Neural-network predictions for known or invented materials (not calculations).

When orthorhombic CaI2 (Pnma) is calculated with ML-r²SCAN and r²SCAN+rVV10, the ε_s is 6.5.
When tetragonal Ag2CdGeSe4 (I-42m) is calculated with ML-r²SCANh, the ε_s is 11.
We ran ML-DFT (r2SCAN) on monoclinic ZnSc2O4 (P2/c) and found that its ε_s is 18.
We ran ML-DFT (r2SCAN) on rhombohedral In6CrO12 (R-3) and found that its ε_s is 65.
When trigonal RbAgCeF6 (P312) is calculated with ML-r²SCAN0, the ε_s is 7.
When Ca3SbP (Pm-3m) is calculated with ML-DFT (r2SCAN), the ε_s is 30.
When monoclinic CaLaFeMoO6 (Pc) is calculated with ML-r²SCAN+U, with HSE06's ε∞, the ε_s is 31.
We ran ML-r²SCAN and r²SCAN+rVV10 on orthorhombic BaCoIO6 (Cmce) and found that its ε_s is 11.
We ran ML-DFT (r2SCAN) on triclinic C12H44N4O16P4 (P-1) and found that its ε_s is 4.4.
We ran ML-PBEsol+U on orthorhombic Ag2H2P2O7 (Fddd) and found that its ε_s is 8.
We ran ML-r²SCAN and r²SCAN+rVV10 on rhombohedral RbDyS2 (R-3m) and found that its ε_s is 11.
We ran ML-DFT (r2SCAN) on Rh2CdS4 (Fd-3m) and found that its ε_s is 13.
We ran ML-DFT (r2SCAN) on monoclinic Bi3S4Br (C2/m) and found that its ε_s is 43.
We ran ML-hybrid DFT (HSE06) on trigonal BaRa7Nb16O48 (P3_2) and found that its ε_s is 25.
When rhombohedral Ta2Ru3Sn2 (R3m) is calculated with ML-DFT (r2SCAN), the ε_s is 52.
We ran ML-r²SCAN+U and HSE06 on MgV8Ni3O24 (P21/m) and found that its ε_s is 13.
We ran ML-DFT (r2SCAN) on orthorhombic Mn3Si4GeO16 (Pnma) and found that its ε_s is 9.
We ran ML-r²SCAN+U and HSE06 on tetragonal AlVWO6 (P4_2nm) and found that its ε_s is 30.
We ran ML-DFT (r2SCAN) on monoclinic Hf2Al2Bi2TeO9 (Cm) and found that its ε_s is 32.
When Li2CdGeO4 (Pc) is calculated with ML-r²SCAN+rVV10, the ε_s is 7.
We ran ML-DFT (r2SCAN) on monoclinic BaMgGeTe4 (C2/m) and found that its ε_s is 14.
We ran ML-r²SCAN+U and HSE06 on tetragonal Ba2FeGe2Se7 (P-42_1m) and found that its ε_s is 10.
We ran ML-r²SCANh on SrSnGeO5 (C2/c) and found that its ε_s is 11.
When orthorhombic Mg4SbCl5 (Immm) is calculated with ML-HSEsol, the ε_s is 10.